{"compound": "ordered Mg0.75Cd0.25Po", "space_group": "P-43m", "method": "ML-r²SCAN+rVV10", "energy offset between the first and second valence bands [eV]": 0.00}
{"compound": "Cu4CaGe2", "space_group": "Fmmm", "method": "ML-DFT (r2SCAN)", "total DOS at the Fermi energy [per eV per atom]": 0.30}
{"compound": "Zn5Rh6Mn", "space_group": "Cmmm", "method": "ML-DFT (r2SCAN)", "reflectance at 450 nm [%]": 52}
{"compound": "VPdCuO6", "space_group": "P2_12_12", "method": "ML-DFT (r2SCAN)", "absolute spin polarisation at the Fermi level [%]": 6}
{"compound": "ZnIrMo", "space_group": "F-43m", "method": "ML-DFT (r2SCAN)", "mass per unit volume [g/cm³]": 13}
{"compound": "Nb10Te2P2S9", "space_group": "P2_1/m", "method": "ML-DFT (r2SCAN)", "unscreened free-carrier plasma energy ħω_p [eV]": 1.9}
{"compound": "GdLaSeSI2", "space_group": "C2/m", "method": "ML-r²SCAN+rVV10 shifted to the HSE06 gap", "n_∞": 2.3}
{"compound": "Pm-3m TmAu(100) on Fm-3m SnF3(100)", "method": "ML-r²SCAN+rVV10", "d_min (film–substrate) [Å]": 2.1}
{"compound": "Ca2Si9B36C", "space_group": "Cm", "method": "ML-DFT (r2SCAN)", "cohesive energy E_c [eV per atom]": 6.0}
{"compound": "Sr6Te7Mo6Se10S", "space_group": "C2/m", "method": "ML-hybrid DFT (HSE06)", "electronic dipole polarizability [Å³ per formula unit]": 85}
{"compound": "AgNaSb2O4F4", "space_group": "P2/c", "method": "ML-r²SCAN shifted to the HSE06 gap", "predicted absorption onset relative to the band gap [eV]": 0.51}
{"compound": "BaSb2P", "space_group": "Pm", "method": "ML-DFT (r2SCAN)", "vibrational Helmholtz free energy at 50 K [meV/atom]": 22}